Surrogate-model predictions

formula & space group & system & theory & result \\
\hline
AlN & - & Ag-Ca pair (Ag_Al–Ca_Al) & ML-predicted hybrid DFT (HSE06) & binding energy (positive if they attract) (Fermi level at mid-gap) -0.78 eV \\
monoclinic HfO2 & - & Sn-Be pair (Sn_Hf–Be_i) & ML-hybrid DFT (HSE06) & binding energy (positive if they attract) (Sn_Hf(0) + Be_i(+2) → Sn_Hf–Be_i(+2)) 0.22 eV \\
HfO4Zr & Pc, #7 & Sb-W pair (Sb_Zr–W_Hf), compositionally ordered alloy & surrogate hybrid DFT (HSE06) & binding energy (positive if they attract) (Fermi level at mid-gap) 0.01 eV \\
zircon (O4SiZr) & - & Ga-Sc pair (Ga_Si–Sc_Zr) & ML-estimated hybrid DFT (HSE06) & binding energy (positive if they attract) (Ga_Si(+1) + Sc_Zr(0) → Ga_Si–Sc_Zr(+1)) 0.48 eV \\
anatase O2Ti & I41/amd, #141 & Li-Ni pair (Li_Ti–Ni_Ti) & ML-predicted hybrid DFT (HSE06) & binding energy (positive if they attract) (between neutral defects) 0.7 eV \\
GaN & - & Ge-I pair (Ge_Ga–I_N) & ML-hybrid DFT (HSE06) & binding energy (positive if they attract) (Fermi level at mid-gap) -1.18 eV \\
alpha-Al2O3 & - & Be-Li pair (Be_Al–Li_Al) & estimated hybrid DFT (HSE06) & binding energy (positive if they attract) (Fermi level at the conduction band's bottom) -0.94 eV \\
bixbyite In2O3 & - & Ca-S pair (Ca_In–S_O) & ML-predicted hybrid DFT (HSE06) & binding energy (positive if they attract) (Ca_In(-1) + S_O(+6) → Ca_In–S_O(+5)) 3.08 eV \\
InP & - & Ga-Mg pair (Ga_In–Mg_In) & estimated hybrid DFT (HSE06) & binding energy (positive if they attract) (Ga_In(0) + Mg_In(-1) → Ga_In–Mg_In(-1)) -0.01 eV \\
zinc-blende CdTe & F-43m & In on Cd's site next to Sn on Cd's site & estimated hybrid DFT (HSE06) & binding energy (positive if they attract) (In_Cd(+1) + Sn_Cd(0) → In_Cd–Sn_Cd(+1)) 0.15 eV \\
quartz (O2Si) & P3221, #154 & Te-O pair (Te_O–O_i) & ML-estimated hybrid DFT (HSE06) & binding energy (positive if they attract) (Fermi level at the conduction band's bottom) 0.99 eV \\
Si & - & Hf-Se pair (Hf_Si–Se_Si) & ML-estimated hybrid DFT (HSE06) & binding energy (positive if they attract) (Hf_Si(0) + Se_Si(0) → Hf_Si–Se_Si(0)) 0.84 eV \\
SeZn & - & Ta-vacancy pair (Ta_Zn–V_Se) & ML-hybrid DFT (HSE06) & binding energy (positive if they attract) (Fermi level at mid-gap) 0 eV \\
β-N4Si3 & - & Ge-N pair (Ge_Si–N_Si) & estimated hybrid DFT (HSE06) & binding energy (positive if they attract) (Ge_Si(0) + N_Si(-3) → Ge_Si–N_Si(-3)) 0.33 eV \\
α-quartz GeO2 & P3121, #152 & Sb-Cu pair (Sb_Ge–Cu_i) & ML-predicted hybrid DFT (HSE06) & binding energy (positive if they attract) (Sb_Ge(+1) + Cu_i(+1) → Sb_Ge–Cu_i(+2)) -0.73 eV \\
OZn & - & Ta-Ti pair (Ta_Zn–Ti_Zn) & surrogate hybrid DFT (HSE06) & binding energy (positive if they attract) (Ta_Zn(+1) + Ti_Zn(+1) → Ta_Zn–Ti_Zn(+2)) -0.33 eV \\
C & Fd-3m & interstitial C next to interstitial F & estimated hybrid DFT (HSE06) & binding energy (positive if they attract) (C_i(-1) + F_i(-1) → C_i–F_i(-2)) 0.7 eV \\
wurtzite BeO & P63mc, #186 & Li-Zr pair (Li_Be–Zr_Be) & ML-estimated hybrid DFT (HSE06) & binding energy (positive if they attract) (Fermi level at mid-gap) 1.34 eV \\
zincblende GeSi & - & N-O pair (N_i–O_i), compositionally ordered alloy & estimated hybrid DFT (HSE06) & binding energy (positive if they attract) (N_i(-1) + O_i(0) → N_i–O_i(-1)) 0.8 eV \\
4H-CSi & - & F-Pt pair (F_C–Pt_Si) & estimated hybrid DFT (HSE06) & binding energy (positive if they attract) (Fermi level at mid-gap) 3.01 eV \\
InGaZnO4 & P2/m & Be on In's site next to Si on Ga's site, an ordered alloy & surrogate hybrid DFT (HSE06) & binding energy (positive if they attract) (Be_In(+1) + Si_Ga(+1) → Be_In–Si_Ga(+2)) -0.03 eV \\
rutile O2Sn & - & N-Sc pair (N_O–Sc_Sn) & ML-predicted hybrid DFT (HSE06) & binding energy (positive if they attract) (N_O(+2) + Sc_Sn(0) → N_O–Sc_Sn(+2)) 2.2 eV \\
tetragonal O3SrTi & - & Si-Si pair (Si_O–Si_Ti) & estimated hybrid DFT (HSE06) & binding energy (positive if they attract) (Si_O(+2) + Si_Ti(0) → Si_O–Si_Ti(+2)) 0.97 eV \\
baddeleyite (O2Zr) & - & Li-Mn pair (Li_i–Mn_i) & ML-estimated hybrid DFT (HSE06) & binding energy (positive if they attract) (Li_i(+1) + Mn_i(0) → Li_i–Mn_i(+1)) 0.17 eV \\